Cs₄Re₆(CN)₄S₉ (P1̄, no. 2), (100) surface, from the bulk band edges by ML-HSE06 => E_vac − E_VBM 4.81 eV
cadmium germanium nitride (Pna2₁, no. 33), (110) surface, from the bulk band edges by ML-HSE06 => E_vac − E_VBM 6.09 eV
MnGaF₅ (Cmcm, no. 63), (001) surface, from the bulk band edges by ML-r²SCAN+U => E_vac − E_VBM 7.81 eV
Al₂CCl₂ (R3̄m, no. 166), (101̄4) surface, from the bulk band edges by ML-r²SCAN+rVV10 => E_vac − E_VBM 6.16 eV
YOF (P21/c), (11-1) surface, from the bulk band edges by ML-r²SCAN => E_vac − E_VBM 6.58 eV
SrCu2SiS4 (I-42m), (102) surface, from the bulk band edges by ML-HSE06 => E_vac − E_VBM 5.25 eV
VI₂·2H₂O (P1̄, no. 2), (100) surface, from the bulk band edges by ML-HSE06 => E_vac − E_VBM 5.51 eV
gallium phosphide (F4̄3m, no. 216), (110) surface, from the bulk band edges by ML-r²SCAN => E_vac − E_VBM 5.49 eV
magnesium metaphosphate (C2/c, no. 15), (010) surface, from the bulk band edges by ML-r²SCAN => E_vac − E_VBM 10.11 eV
luzonite-type In₀.₂₅Ga₀.₇₅As, (100) surface, from the bulk band edges by ML-r²SCAN => E_vac − E_VBM 4.84 eV
Cu₃Sn₂GeO₉ (C2, no. 5), (301̄) surface, from the bulk band edges by ML-HSE06 => E_vac − E_VBM 7.74 eV
BiAuO₂ (R3̄m, no. 166), (011̄2) surface, from the bulk band edges by ML-r²SCAN => E_vac − E_VBM 4.61 eV
Rb₂Zr₃OF₁₂ (R3̄m, no. 166), (011̄2) surface, from the bulk band edges by ML-r²SCAN => E_vac − E_VBM 8.49 eV
BaCaS2 (Pnma), (010) surface, from the bulk band edges by ML-r²SCAN => E_vac − E_VBM 4.57 eV
Mg₂BeO₃ (Imm2, no. 44), (071) surface, from the bulk band edges by ML-r²SCAN => E_vac − E_VBM 5.69 eV
BaBiO(BO₃) (Pnma, no. 62), (111) surface, from the bulk band edges by ML-r²SCAN => E_vac − E_VBM 5.84 eV
BePt₄S₅ (P4̄m2, no. 115), (113) surface, from the bulk band edges by ML-r²SCAN+rVV10 => E_vac − E_VBM 5.76 eV
Co₃OF₅ (Cm, no. 8), (100) surface, from the bulk band edges by ML-HSE06 => E_vac − E_VBM 7.71 eV
selenium dioxide (Pna2₁, no. 33), (100) surface, from the bulk band edges by ML-r²SCAN+rVV10 => E_vac − E_VBM 7.27 eV
CaGe₅(P₂Se₆)₃ (Pc, no. 7), (010) surface, from the bulk band edges by ML-HSE06 => E_vac − E_VBM 6.02 eV
CdSe (F-43m), (100) surface, from the bulk band edges by ML-r²SCAN+rVV10 => E_vac − E_VBM 5.70 eV
TlCuSe4 (P21/c), (11-1) surface, from the bulk band edges by ML-r²SCAN => E_vac − E_VBM 4.71 eV
Sr₈PtGe₂O₁₄ (C2, no. 5), (100) surface, from the bulk band edges by ML-HSE06 => E_vac − E_VBM 4.53 eV
BaCaCuO3 (C2/m), (10-1) surface, from the bulk band edges by ML-r²SCAN+U => E_vac − E_VBM 3.67 eV